A machine-learned model estimated all of the following values to approximate the stated functional; they are not calculations or measurements. Some random noise has been added.

The binding energy (energy released when two neutral defects form a neutral pair) for the Mo adatom next to the C-on-Mo substitution in monolayer MoSe2, according to ML-predicted HSE06, is 5.7 eV.
Here the pairing energy (neutral defects, energy cost of separating the pair) for C on O's site next to interstitial Mo in Cu2O (Pn-3m) is given by ML-predicted HSE06 as 2.7 eV.
We report the ML-predicted r2SCAN segregation energy per atom (most stable interface position minus a position inside the semiconductor) for a single S atom replacing Si at the boundary between Si (111) and a film of Ca2N (remark: an idealized interface) as about -2.83 eV.
The ML-predicted HSE06 data give the binding energy for neutral pair from neutral constituents (isolated defects minus complex) for a Cu substitutional adjacent to a Ti substitutional (Cu_Ge–Ti_Ge) in diamond-cubic Ge (Fd-3m) as 1.01 eV.
For the relaxed interfacial work of separation for LiNbO3 (11-20) covered first with 3.7 atoms of C per square nanometre and then with Pt (001) (remark: this method failed a lab check: a work of adhesion's change between two substrates), the ML-predicted r2SCAN+rVV10 value is 0.7 J/m^2.
What does ML-predicted HSE06 give for the pairing energy (neutral defects, positive means attraction) of a silver interstitial next to a hafnium-for-silicon substitution (Ag$_{\mathrm{i}}$–Hf$_{\mathrm{Si}}$) in disilicon dinitride oxide (Si$_{2}$N$_{2}$O) (Cmc2$_{1}$, no. 36)? 0.61 eV.
Our ML-predicted r2SCAN estimate of the minimum segregation energy (interface minus semiconductor interior, at the most favourable site) for VB (relaxed from COD 2107291) on Ge (100) with the W_i defect at the interface (remark: an idealized interface) is about -4.47 eV.
Evaluating the interstitial-to-cluster binding energy for a vacant site bordered by one P in substitutional positions in Ge after capturing Zr at an interstitial site (remark: all defects neutral) with ML-predicted HSE06 gives about 2.83 eV.
Estimated relaxed separation work for baddeleyite-structured HfO2 (111) covered first with 12.3 atoms of S per square nanometre and then with TiAl (101) (remark: this method failed a lab check: a work of adhesion's change between two substrates) (ML-predicted r2SCAN+rVV10): about 0.31 J/m^2.
The ML-predicted r2SCAN result for the segregation energy (minimum dopant energy over interface sites minus its energy within the semiconductor) of the TaAl3/Si (100) heterointerface hosting Zn at a site normally held by Si (remark: an idealized interface) is -2.0 eV.
The ML-predicted HSE06 number for the interstitial trapping energy of the dopant-decorated vacancy Si3V in α-germanium with the Cr_i defect attached (remark: all defects neutral) is about 3.9 eV.
The ML-predicted HSE06 result for the binding energy (isolated defects minus complex) for neutral defects of Pt on Si's site next to interstitial O in zinc-blende SiGe (F-43m, an ordered alloy) is 0.5 eV.
